Machine-learning estimates, not calculations

Within estimated r2SCAN+rVV10, Al3Sc(111) on HfSi2(101) (C49 structure) (remark: this method has passed no lab check, and failed one on pairs that react) is found to have a work of separation of 2.3 J/m².
cubic ZrB12(100) with a cubic YZn(110) overlayer was studied in estimated r2SCAN+rVV10, where its work of separation equals 3.7 J/m².
hexagonal MoSe2(0001) with an orthorhombic BaTiO3(100) overlayer was studied in estimated r2SCAN+rVV10, where its work of separation equals 0.5 J/m².
cubic NaCl(100) with a scheelite-type SrZnF4(001) overlayer was studied in estimated r2SCAN+rVV10, where its work of separation equals 0.7 J/m².
Fm-3m Fe3Si(110) on Fm-3m K2SiF6(111) was studied in estimated r2SCAN+rVV10 (remark: this method failed a lab check: work of separation), where its work of separation equals 0.2 J/m².
Within estimated r2SCAN+rVV10, tetragonal MgF2(100) with a SiC(100) (F-43m) overlayer is found to have a work of separation of 0.6 J/m².
rhombohedral RbLuO2(0001) with a bcc K(110) overlayer was studied in estimated r2SCAN+rVV10 (remark: this method failed a lab check: work of separation), where its work of separation equals 0.1 J/m².
cubic AcH2(110) with a β-W(110) overlayer was studied in estimated r2SCAN+rVV10, where its work of separation equals 2.2 J/m².